Sc3Hf4Ir4Pt3Sb7 (#160) was studied in ML-QSGW, where its predicted band gap Eg equals 1.38 eV. Within ML-DFT-HSE06, BaGe(PO4)2 (P-3) is found to have a predicted band gap Eg of 6.71 eV.